Estimates, from a fitted model

ML-estimated highest optical phonon frequency [cm-1]
Cs₂Pt₀.₃Hf₀.₇F₆: 604
Na₈Ta₆O₁₉: 843
H₈Se₁₆N₂Cl₂O₂: 1883
Cs2H7As: 1983
K₂Ni(WO₄)₂: 965
Nb3Cr2Sn2Se5Cl13: 386
Na₂VAsO₆: 995
BaTiBr3: 234
Ho₃FeSiO₈: 900
HBr₀.₁₅Cl₀.₈₅: 2174
Te₀.₉O₀.₁: 327
Bi₂Se₀.₈₄Te₂.₁₆: 147
NaBr₀.₆₁I₀.₃₉: 148
TlSb0.15S1.85: 414
P16H8Cl2N2O2: 2287
Hf₀.₀₀₉₇Zr₀.₉₈₀₄Ti₀.₀₃Si₀.₉₇₀₉P₀.₀₀₇₃O₄: 1014
Na₃NbO₈: 878
ZnSe₀.₉₄O₀.₀₆: 303
Cr₂Se₂O₉: 960
Ce(OCl)3: 908
AgCdOCl (space group Pmma, orthorhombic): 483
ZrScSe₄ (space group P2/m, monoclinic): 274
rubidium hexabromoplatinate (Rb₂PtBr₆): 238
K0.82Li0.18NbO3: 837